Calculated results with some random noise added

wurtzite AlN, complex of a Be_Al substitution and magnesium replacing an aluminum atom; approximate HSE06; binding energy (attraction positive) for Be_Al(0) + Mg_Al(-1) → Be_Al–Mg_Al(-1) 0.07 eV
β-Si3N4 [P63/m], substitutional Al on the Si sublattice next to C replacing a Si atom; approximate HSE06; binding energy (positive if they attract) (Al_Si(-1) + C_Si(-2) → Al_Si–C_Si(-3)) -0.54 eV
polar orthorhombic HfO2, N substituting for O next to N in place of one O atom; approximate HSE06; binding energy of the +1 complex 2.28 eV
monoclinic ZrO2, Y on the Zr sublattice next to a single Ta atom replacing Zr; approximate HSE06; binding energy (positive if they attract) (between neutral defects) 4.39 eV
Ta [Im-3m], Ti_Ta + V_Ta complex, bcc; approximate r2SCAN; activation energy for migration (in all three dimensions) 1.45 eV
2H-WS2, first-neighbour pair formed by Cl at a site normally held by S and O at a site normally held by S; approximate HSE06; binding energy (positive if they attract) (Cl_S(0) + O_S(0) → Cl_S–O_S(0)) 0.1 eV
SiO2, S interstitial with charge -2, α-quartz; approximate r2SCAN; migration enthalpy (along [0 0 1]) 0.63 eV
antiferrodistortive SrTiO3, Al on the Ti sublattice as a nearest neighbour of the La_Sr substitutional defect; approximate HSE06 (remark: sensitive to the host's soft mode; the perfect host can distort, which the reference lacks); thermodynamic +2/0 level above the valence band -0.02 eV
Sc2O3, +1 state of Co_i, bixbyite, unpaired electrons: 2; approximate r2SCAN; energy barrier for diffusion (excluding formation) (in all three dimensions) 0.91 eV
zinc-blende GaP [F-43m], N on P's site next to interstitial H; approximate HSE06; 0/-1 charge-state transition energy above the VBM 2.02 eV
c-Si, vacancy on the Si site beside Zn replacing a Si atom; approximate HSE06; transition level above valence band (-1/-2) 1.26 eV
sapphire (Al2O3), C on the Al site; approximate HSE06; ε(+3/+2) above the valence band maximum 0.81 eV
TaN [P-6m2], O migration by the vacancy mechanism, WC-type, on N's site, paired with a vacancy of N; approximate r2SCAN; migration energy (within the (0 0 1) plane) 3.53 eV
cubic BN, O on the N site beside O on the N site; approximate HSE06; energy released by the reaction O_N(+1) + O_N(+1) → O_N–O_N(+2) -0.73 eV
HfZrO4 [Pc], nearest-neighbor pair of scandium replacing a hafnium atom and scandium on the hafnium site, an ordered alloy; approximate HSE06; binding energy (positive if they attract) (between neutral defects) 0.6 eV
rhombohedral LaAlO3, V_Al vacancy next to an extra, interstitial H atom; approximate HSE06 (remark: the host may rearrange around v_Al–H_i(0)); binding energy (positive if they attract) (between neutral defects) 6.13 eV
wurtzite GaN, Si at a site normally held by Ga immediately neighbouring substitutional Si on the Ga site; approximate HSE06; binding energy (positive if they attract) (Si_Ga(+1) + Si_Ga(+1) → Si_Ga–Si_Ga(+2)) -0.75 eV
wurtzite ZnO, +2 state of Be in interstitial configuration; approximate HSE06; activation energy for migration (within the (0 0 1) plane) 0.78 eV
wurtzite BeO, B_Be-H_i pair; approximate HSE06 (remark: B_Be–H_i(-4) may not be converged); -2/-4 level, VBM-referenced 8.6 eV
cubic Y2O3, first-neighbour pair formed by Ca at a site normally held by Y and Ge occupying one Y site; approximate HSE06; 0/-2 charge-state transition energy above the VBM 3.85 eV
HfSiO4 [I41/amd], B on Si's site next to a vacancy of O; approximate HSE06 (remark: B_Si–v_O(-4) has rearranged away from the named sites; some electrons of B_Si–v_O(-4) may be the host's own; B_Si–v_O(-4) may not be converged; some electrons of v_O(-3) may be the host's own); binding energy (positive if they attract) (B_Si(-1) + v_O(-3) → B_Si–v_O(-4)) -1.77 eV
4H-SiC [P63mc], F on C's site next to vanadium (V, which isn't a vacancy) on Si's site; approximate HSE06; pair binding energy (neutral defects, positive if bound) 2 eV
hexagonal La2O3, complex of substitutional F on the O sublattice and Si replacing a La atom; approximate HSE06; binding energy of the pair in charge state 0 0.12 eV
rock-salt MgO, Pt(i)(+2); approximate HSE06; migration energy (in all three dimensions) 0.82 eV
CdTe [F-43m], Sn migration by the interstitial mechanism, zinc-blende, charge +2; approximate r2SCAN; activation energy for migration (in all three dimensions) 0.6 eV
AlAs [F-43m], interstitial Ta atom carrying total charge +2, zinc-blende, unpaired electrons: 3; approximate r2SCAN (remark: If the spin changes on the way, to 1 unpaired electrons, the barrier in r2SCAN could be as low as 2.27 eV; If the spin changes on the way, to 1 unpaired electrons, the barrier in HSE06 could be as low as 2.34 eV); migration barrier (in all three dimensions) 2.75 eV
crystalline InGaZnO4, with Ga and Zn ordered in rows, N on O's site next to a vacancy of Ga; approximate HSE06 (remark: the host may rearrange around N_O–v_Ga(+2); the host may rearrange around N_O(+2); the host may rearrange around v_Ga(0); v_Ga can rearrange into a lower defect); binding energy of the pair in charge state +2 6.27 eV
zinc-blende BAs, As_B-Si_B pair; approximate HSE06; binding energy (positive if they attract) (As_B(+1) + Si_B(+1) → As_B–Si_B(+2)) -0.51 eV
rutile SnO2, 1NN complex of one In atom in place of a host Sn atom with one In atom in place of a host Sn atom; approximate HSE06; transition level above valence band (+1/0) 0.61 eV
bixbyite In2O3, 1NN complex of a single C atom replacing O with W at a site normally held by In; approximate HSE06 (remark: a level of C_O–W_In may be missing); binding energy (positive if they attract) (C_O(+2) + W_In(+3) + 2 e⁻ → C_O–W_In(+3)) 1.19 eV